Approximate values from a learned model for known or invented materials (not simulated directly).

We ran ML-r2SCAN on triclinic Hf₃Ac₆Te₅O₁₀ (space group P-1) (remark: without LO-TO splitting) and found that its highest optical phonon frequency at Γ is 674 cm-1.
We ran ML-r2SCAN on orthorhombic HgCu₂SiSeS₃ (space group Pmn2₁) (remark: without LO-TO splitting) and found that its highest optical phonon frequency at Γ is 504 cm-1.
We ran ML-r2SCAN on orthorhombic LiCl·H₂O (space group Cmcm) (remark: without LO-TO splitting) and found that its highest optical phonon frequency at Γ is 3546 cm-1.
When orthorhombic dimagnesium silicate (Mg₂SiO₄) (space group Cmcm) is calculated with ML-r2SCAN (remark: without LO-TO splitting), the highest optical phonon frequency at Γ is 952 cm-1.
We ran ML-r²SCAN+U on monoclinic W₂GdFrO₈ (space group C2/c) (remark: without LO-TO splitting) and found that its highest optical phonon frequency at Γ is 931 cm-1.
We ran ML-r²SCAN+U on tetragonal spinel cadmium manganite (remark: without LO-TO splitting) and found that its highest optical phonon frequency at Γ is 653 cm-1.
We ran ML-r2SCAN on Ca4Zn6Br19 (space group I23) (remark: without LO-TO splitting) and found that its highest optical phonon frequency at Γ is 248 cm-1.
We ran ML-r2SCAN on CuGeO3 (space group Pnma) (remark: without LO-TO splitting) and found that its highest optical phonon frequency at Γ is 783 cm-1.